Machine-learning estimates, not calculations

When the Si_C-Ta_Si pair in 4H-SiC is calculated with ML-estimated HSE06 (remark: shallow levels aren't counted), the +2/+1 level, VBM-referenced is 0.21 eV.